Estimates, from a fitted model

For each compound: ML-estimated enthalpy of formation ΔH_f [eV/atom]; ML-estimated thermal conductivity [W/(cm K)]; ML-estimated highest phonon frequency [cm⁻¹]
SrIBr (strontium bromide iodide) -2.24 0.0074 148
Dy5Bi3 -0.88 0.0366 155
V2MoO7 (P21/c) -2.25 0.0289 996
Nd2Hf2Zr3Ge3Te19 -0.85 0.0075 233
Gd3Tl8Hg2I12Br9 -1.06 0.00277 179
Ti0.63Si0.37O2 (P42/mnm) -3.19 0.062 919
Na2MnO3 -1.95 0.0311 625
SmGaF6 -3.66 0.0305 624
CeTi2S6 -1.66 0.0156 386
CaCrSe8Si2 -0.79 0.0116 486
HfLa2 -0.03 0.089 125
ReBi2O5 -1.46 0.0200 753
LiGe3 -0.12 0.229 339
ErFeS3 -1.45 0.0171 364
ScBr3 (scandium tribromide) -1.99 0.0170 283
BiS0.8IO0.2 -0.49 0.0064 414
FeSb -0.08 0.056 255
RbYO2 -3.03 0.0414 472
CaAgPO4 (P21/c) -2.48 0.0170 1064
BiI2 -0.35 0.0065 141
Rh2P3 (P63/mmc) -0.64 0.117 470
Cs2NaHoCl6 -2.50 0.0077 276
ZnP12Se16H -0.15 0.0157 903
FeMoC -0.11 0.193 654
Re0.06Fe0.94N0.91 -0.21 0.190 639
Rb2La2Hf3O10 (I4/mmm) -3.52 0.0250 753
Sn7Rh3 -0.42 0.106 228
LaMn2 -0.03 0.0341 235
Li2V (Cmcm) 0.13 0.225 406
NdNaO2 -2.97 0.0361 447
NbY2 0.00 0.128 173
TlB 0.38 0.241 751